Estimates from a network trained on simulations for possibly hypothetical materials (not simulated directly):

Si0.71875Ge0.28125/GaAs0.75P0.25 on Si0.5Ge0.5(001) / ML-HSE06 + SOC (remark: this method failed a lab check) / hole barrier from the first layer into the second: 0.02 eV
gallium nitride/MgxZn1−xO (x = 0.25) heterojunction on Mg0.3125Zn0.6875O(0001) / ML-HSE06 + SOC (remark: this method failed a lab check) / hole barrier from the first layer into the second: 0.21 eV
InxGa1−xAs (x = 0.625)/Al0.4375Ga0.5625As0.6875P0.3125 heterojunction on GaAs(001) / ML-HSE06 + SOC (remark: this method failed a lab check) / hole barrier from the first layer into the second: 0.56 eV
In0.625Al0.0625Ga0.3125P/germanium heterojunction on Ge(110) / ML-HSE06 + SOC (remark: this method failed a lab check) / hole barrier from the first layer into the second: -0.96 eV
InxAl1−xAs (x = 0.5)/GaAs1−xSbx (x = 0.75) heterojunction on GaSb(001) / ML-HSE06 + SOC (remark: this method failed a lab check) / hole barrier from the first layer into the second: -0.65 eV
MgS0.6875Se0.1875Te0.125/In0.0625Ga0.9375As0.4375Sb0.5625 heterojunction on GaAs(110) / ML-HSE06 + SOC (remark: this method failed a lab check) / hole barrier from the first layer into the second: -2.24 eV
In0.8125Al0.1875P/In0.3125Al0.3125Ga0.375As on Al0.3125Ga0.6875P(001) / ML-HSE06 + SOC (remark: this method failed a lab check) / hole barrier from the first layer into the second: -0.45 eV
Si1−xGex (x = 0.65625)/In0.375Al0.5625Ga0.0625As0.125P0.875 heterojunction on GaAs(001) / ML-HSE06 + SOC (remark: this method failed a lab check) / hole barrier from the first layer into the second: 1.00 eV
Al0.1875Ga0.8125N/In0.1875Al0.5625Ga0.25N on ZnO(0001) / ML-HSE06 + SOC (remark: this method failed a lab check) / hole barrier from the first layer into the second: 0.10 eV
InAs1−xSbx (x = 0.0625)/AlxGa1−xSb (x = 0.625) heterojunction on InAs0.875Sb0.125(001) / ML-HSE06 + SOC (remark: this method failed a lab check) / hole barrier from the first layer into the second: -0.25 eV
Hg0.6875Cd0.0625Mg0.25S0.875Se0.125/GaAs1−xPx (x = 0.25) heterojunction on GaAs(110) / ML-HSE06 + SOC (remark: this method failed a lab check) / hole barrier from the first layer into the second: -0.69 eV
InxAl1−xAs (x = 0.6875)/InxGa1−xAs (x = 0.5) heterojunction on GaAs(001) / ML-HSE06 + SOC (remark: this method failed a lab check) / hole barrier from the first layer into the second: -0.09 eV
ZnxCd1−xSe (x = 0.375)/ZnSe1−xTex (x = 0.8125) heterojunction on Zn0.625Cd0.375Se(001) / ML-HSE06 + SOC (remark: this method failed a lab check) / hole barrier from the first layer into the second: -0.84 eV
AlxGa1−xN (x = 0.9375)/In0.1875Al0.6875Ga0.125N heterojunction on GaN(10−10) / ML-HSE06 + SOC (remark: this method failed a lab check) / hole barrier from the first layer into the second: -0.28 eV
CdxMg1−xS (x = 0.75)/In0.3125Al0.25Ga0.4375As heterojunction on InP(001) / ML-HSE06 + SOC (remark: this method failed a lab check) / hole barrier from the first layer into the second: -1.52 eV
GaAs/Hg0.1875Zn0.5Mg0.3125S on GaAs(001) / ML-HSE06 + SOC (remark: this method failed a lab check) / hole barrier from the first layer into the second: 1.50 eV
Zn0.25Mg0.75S0.1875Se0.8125/indium phosphide heterojunction on InP(001) / ML-HSE06 + SOC (remark: this method failed a lab check) / hole barrier from the first layer into the second: -1.11 eV
AlxGa1−xN (x = 0.5625)/InxAl1−xN (x = 0.3125) heterojunction on ZnO(10−10) / ML-HSE06 + SOC (remark: this method failed a lab check) / hole barrier from the first layer into the second: -0.17 eV
In0.6875Ga0.3125As0.625Sb0.375/AlAs0.125Sb0.875 on Al0.6875Ga0.3125Sb(110) / ML-HSE06 + SOC (remark: this method failed a lab check) / hole barrier from the first layer into the second: 0.18 eV
GaAs1−xPx (x = 0.3125)/In0.625Al0.3125Ga0.0625P heterojunction on In0.875Ga0.125As(001) / ML-HSE06 + SOC (remark: this method failed a lab check) / hole barrier from the first layer into the second: 0.56 eV
GaSb/In0.5Al0.5Sb on In0.125Al0.875Sb(001) / ML-HSE06 + SOC (remark: this method failed a lab check) / hole barrier from the first layer into the second: 0.21 eV
In0.375Al0.3125Ga0.3125As/In0.625Al0.375As0.375Sb0.625 on GaSb(001) / ML-HSE06 + SOC (remark: this method failed a lab check) / hole barrier from the first layer into the second: -0.29 eV
In0.9375Al0.0625As0.875Sb0.125/ZnxMg1−xSe (x = 0.5625) heterojunction on InAs0.625P0.375(110) / ML-HSE06 + SOC (remark: this method failed a lab check) / hole barrier from the first layer into the second: 1.39 eV
In0.3125Ga0.6875As0.4375P0.5625/In0.4375Al0.5625As0.1875P0.8125 heterojunction on GaAs0.5P0.5(001) / ML-HSE06 + SOC (remark: this method failed a lab check) / hole barrier from the first layer into the second: 0.46 eV
HgxZn1−xS (x = 0.3125)/In0.125Al0.375Ga0.5As0.4375Sb0.5625 heterojunction on InAs(001) / ML-HSE06 + SOC (remark: this method failed a lab check) / hole barrier from the first layer into the second: -0.93 eV
AlxGa1−xN (x = 0.4375)/InxAl1−xN (x = 0.375) heterojunction on GaN(0001) / ML-HSE06 + SOC (remark: this method failed a lab check) / hole barrier from the first layer into the second: -0.35 eV
InxAl1−xN (x = 0.125)/In0.25Al0.625Ga0.125N heterojunction on AlN(0001) / ML-HSE06 + SOC (remark: this method failed a lab check) / hole barrier from the first layer into the second: -0.41 eV
ZnSe1−xTex (x = 0.1875)/AlAs1−xSbx (x = 0.5625) heterojunction on InP(001) / ML-HSE06 + SOC (remark: this method failed a lab check) / hole barrier from the first layer into the second: -0.69 eV
Si1−xGex (x = 0.90625)/In0.5Al0.1875Ga0.3125As0.5625P0.4375 heterojunction on InP(110) / ML-HSE06 + SOC (remark: this method failed a lab check) / hole barrier from the first layer into the second: 0.83 eV
Al0.375Ga0.625As0.9375P0.0625/AlAs1−xPx (x = 0.375) heterojunction on Ge(110) / ML-HSE06 + SOC (remark: this method failed a lab check) / hole barrier from the first layer into the second: 0.48 eV
Al0.5625Ga0.4375As0.9375P0.0625/Al0.875Ga0.125As0.9375Sb0.0625 heterojunction on GaAs(110) / ML-HSE06 + SOC (remark: this method failed a lab check) / hole barrier from the first layer into the second: -0.01 eV
InxAl1−xAs (x = 0.5)/In0.1875Al0.8125As0.75Sb0.25 heterojunction on GaAs(001) / ML-HSE06 + SOC (remark: this method failed a lab check) / hole barrier from the first layer into the second: -0.21 eV